Estimates, from a fitted model

For each compound: ML-estimated band gap E_g [electron volts]; ML-estimated enthalpy of formation [eV per atom]; ML-estimated characteristic Debye temperature [K]
ZnCu1.75Ag0.25SnS4 | 1.49 -0.58 298
silver aluminum gallium oxide (AgAl0.11Ga0.89O2) | 2.62 -1.5 373
Tb6Ge4O17 | 5.11 -3.1 385
CrGe0.1Si0.9Te3 | 0.38 -0.31 223
Zn(SnO3)2 | 3.35 -1.7 479
strontium rhenium hydride (SrReH9) | 3.73 -0.22 317
scandium cobalt fluoride (Sc0.95Co0.05F3) | 5.72 -4.1 473
Li1.01Cu0.99ZnSnS4 | 1.82 -0.8 318
nickel lead oxide (NiPb2O5) | 1.33 -1.0 305
BiBSnS4 | 1.73 -0.46 199
KAs4BrHg6 (P6/mmm, hexagonal) | 0.95 -0.20 140
cesium chromium tungsten oxide (Cs2Cr2.5W0.5O10) | 2.13 -1.9 192
zirconium cadmium sulfide (Zr2Cd3S7) | 1.93 -1.3 251
indium gallium telluride (InGaTe3) | 1.06 -0.48 174
Zn2Ti4O9F2 | 3.28 -3.0 531
sodium copper bismuth fluoride (NaCu2BiF8) | 3.54 -2.2 321